Approximate values from a learned model for possibly hypothetical materials:

ML-r2SCAN+rVV10 run on TlYSe2 (R-3m), (10-14) surface, from the bulk band edges finished: VBM depth below vacuum = 4.18 eV
ML-r2SCAN+rVV10 run on Cs3Cu3As2 (R-3m) finished: formation energy per atom = -0.38 eV/atom
ML-r2SCAN+rVV10 on a learned potential's paths run on Sr3Y3NbCu4S12 (P-1), V_Y migration, ion charge: 2, path: the easiest finished: activation barrier for hopping = 1.59 eV
ML-HSE06 run on zinc indium sulfide (Fd-3m), indium self-interstitial (remark: further charges may be stable) finished: (1+/0) CTL above the VBM = 2.32 eV
ML-RPBE run on Zr6CN3(01-12) surface (R3) finished: hydrogen adsorption energy calculated with the RPBE functional = -1.01 eV
ML-r2SCAN run on C7H13N13O5(2-10) surface (P-1), from the bulk band edges finished: VBM depth below vacuum = 6.35 eV
ML-r2SCAN run on Cs2MnF5 (P4/mmm) finished: formation energy per atom = -2.99 eV/atom
an ML model of an optimally tuned hybrid with spin-orbit coupling run on Mg4Sc5Al3Te16 (P2) finished: estimated E_gap = 1.80 eV